Surrogate-model predictions for materials that may not exist (not first-principles results):

| Formula | Symmetry | Functional | E_f [eV/atom] |
|---|---|---|---|
| C₁₁H₁₄BrKN₄O₂Mn | C2/m | ML-r2SCAN+rVV10 | -0.30 |
| CClY₃ | Pnma | ML-DFT (r2SCAN) | -0.96 |
| ordered SnTe₀.₅Se₀.₅ | R3m | ML-hybrid DFT (HSE06) | -0.33 |
| CCoLa | P4₂/mmc | ML-DFT (r2SCAN) | -0.20 |
| FrKMoS₄ | P2₁/m | ML-r2SCAN+rVV10 | -1.15 |
| LaMgN₃Ti | P4/nmm | ML-DFT (r2SCAN) | -1.51 |
| N₈Ru₃Ti₂V₃ | Pmmn | ML-DFT (r2SCAN) | -0.95 |
| ordered Cs₁.₅K₀.₅HfO₃ | P6₃/mcm | ML-r2SCANh | -2.64 |
| FeO₂Ta₂ | P6₃/m | ML-DFT (r2SCAN) | -1.59 |
| CuMg₂₄Te₃₂Zn₇ | P4̄3m | ML-r2SCAN+rVV10 | -0.85 |
| Ge₃Hf₃O₁₆Sr₆V₂ | Pmm2 | ML-r2SCAN+U | -2.95 |
| Gd2Ho3Ga5Ge5 | Pnma | ML-DFT (r2SCAN) | -0.73 |
| Ca₂Cu₄GaZn₃ | P4̄m2 | ML-DFT (PBEsol) | -0.19 |
| Ba₂Ge₃Sr₄ | R3̄c | ML-DFT (r2SCAN) | -0.62 |
| Al₅Ba₂Cs₃F₂₃K | P1 | ML-DFT (r2SCAN) | -3.79 |
| GaInTe3 | R3m | ML-r2SCAN+rVV10 | -0.37 |
| IrO₇Ru₂ | P2₁2₁2 | ML-r2SCAN+rVV10 | -1.02 |
| Ba₇Lu₃O₂ | Cmmm | ML-DFT (r2SCAN) | -0.91 |
| Mo₂N₉Ti₆ | Imm2 | ML-DFT (r2SCAN) | -1.52 |
| MnPd₉Sn₂ | P4/mmm | ML-DFT (r2SCAN) | -0.43 |
| Bi₃LiS₆ | Cm | ML-DFT (r2SCAN) | -0.51 |
| AgGe₉Mn₆Rh₂Sc₉ | I4̄ | ML-DFT (r2SCAN) | -0.71 |
| Al₈Fe₂Pd | P1̄ | ML-DFT (r2SCAN) | -0.28 |
| MoO₄S | Pnma | ML-hybrid DFT (HSE06) | -1.50 |